{"compound": "La0.5Y0.5Sc0.75Lu0.25O3/PbZrO3 heterojunction on a (001) LaScO3 substrate", "method": "an ML model of a dielectric-dependent hybrid+SOC", "remark": "this method failed a lab check", "Ev(first layer) - Ev(second layer) [eV]": -0.58}